Machine-learning estimates for real and hypothetical materials.

ML-r2SCAN+rVV10 run on amorphous P₂O₅/SrO-doped SiO₂ (8.7 mol% P₂O₅ and 6.5 mol% SrO) (remark: a learned potential made the glass) finished: Young's modulus of elasticity = 60 GPa
ML-r2SCAN+rVV10 run on amorphous La₉₄N₆ (2.271 g/cm3) (remark: a learned potential made the glass) finished: Young's modulus of elasticity = 35.6 GPa
ML-r2SCAN+rVV10 run on amorphous As36Pb23Te41 (remark: a learned potential made the glass) finished: Young's modulus of elasticity = 22.5 GPa
ML-r2SCAN run on amorphous Fe₅₂Hf₂₂Sc₁₆Si₁₀ (remark: a learned potential made the glass; the modulus is about 15% above a fully relaxed glass's) finished: Young's modulus of elasticity = 104 GPa
ML-r2SCAN+rVV10 run on amorphous Ge₃₆Te₂₉Se₂₂Sb₁₃ (remark: a learned potential made the glass) finished: Young's modulus of elasticity = 26.4 GPa
ML-r2SCAN+rVV10 run on amorphous C₅₀H₂₆Sr₂₄ (2.395 g/cm3) (remark: a learned potential made the glass) finished: Young's modulus of elasticity = 101 GPa
ML-r2SCAN+rVV10 run on amorphous SiO₂-Ga₂O₃-HfO₂ (molar ratio 73.4:13:13.6) (remark: a learned potential made the glass) finished: Young's modulus of elasticity = 69 GPa
ML-r2SCAN+rVV10 run on amorphous Na50N38B12 oxide (remark: a learned potential made the glass) finished: Young's modulus of elasticity = 34.1 GPa
ML-r2SCAN+rVV10 run on amorphous GeO₂/In₂O₃-doped SnO₂ (6.2 mol% GeO₂ and 4.2 mol% In₂O₃) (remark: a learned potential made the glass) finished: Young's modulus of elasticity = 124 GPa
ML-r2SCAN+rVV10 run on amorphous Al₀.₅₂Si₀.₃₂Hf₀.₁₆O₁.₀₈N₀.₄₄ (remark: a learned potential made the glass) finished: Young's modulus of elasticity = 156 GPa
ML-r2SCAN+rVV10 run on amorphous Si76Ba20Mo4 oxynitride with 23% N (remark: a learned potential made the glass) finished: Young's modulus of elasticity = 77 GPa
ML-r2SCAN+rVV10 run on amorphous ZrO₂-Nb₂O₅-TiO₂-BaO (molar ratio 47.7:13.6:25:13.6) (remark: a learned potential made the glass) finished: Young's modulus of elasticity = 99 GPa
ML-r2SCAN+rVV10 run on amorphous Si₈₁H₁₁O₈ (2.380 g/cm3) (remark: a learned potential made the glass) finished: Young's modulus of elasticity = 108 GPa
ML-r2SCAN run on amorphous B₆₅N₃₅ (remark: a learned potential made the glass; the modulus is about 15% above a fully relaxed glass's) finished: Young's modulus of elasticity = 197 GPa
ML-r2SCAN run on amorphous Co₈₆Fe₁₄ (remark: a learned potential made the glass; the modulus is about 15% above a fully relaxed glass's) finished: Young's modulus of elasticity = 160 GPa
ML-r2SCAN+rVV10 run on amorphous Te₆₀Ge₂₆As₁₀Sb₄ (remark: a learned potential made the glass) finished: Young's modulus of elasticity = 21.6 GPa